Predictions of a model fitted to DFT for known or invented materials (not calculations)

ML-DFT (r2SCAN) run on Li2CeP2 (No. 164), at 300 kelvin finished: c-axis lattice thermal conductivity = 8 W/(m·K)
ML-r2SCAN+U run on Ca2Cr3O8 (No. 14), at 300 kelvin finished: c-axis lattice thermal conductivity = 7 W/(m·K)
ML-r2SCAN+rVV10 run on Zn2Ge3TeSe8 (No. 2), at 300 kelvin finished: c-axis lattice thermal conductivity = 1.0 W/(m·K)
ML-r2SCAN+rVV10 run on SrSb2Te4 (No. 12), at 300 kelvin finished: c-axis lattice thermal conductivity = 0.8 W/(m·K)
ML-DFT (r2SCAN) run on Ga7FeSn2O16 (No. 2), at 300 kelvin finished: c-axis lattice thermal conductivity = 12 W/(m·K)
ML-DFT (r2SCAN) run on MgB2S4 (No. 74), at 300 kelvin finished: c-axis lattice thermal conductivity = 9 W/(m·K)
ML-DFT (r2SCAN) run on Hf3WN6 (Cmc21), at 300 K finished: c-axis lattice thermal conductivity = 8 W/(m·K)
ML-r2SCAN+U run on MnPbO4 (No. 119), at 300 kelvin finished: c-axis lattice thermal conductivity = 4 W/(m·K)